Machine-learning estimates, not calculations

crystal; functional; W_sep [J/m²]
CoGa₃(001) (P4₂/mnm)/NbN(101̄0) (P6̄m2) stack; estimated r2SCAN+rVV10; 2.2
NbIr₃(100) (Pm3̄m)/Ba₃SnO(110) (Pm3̄m) stack; estimated r2SCAN+rVV10; 2.2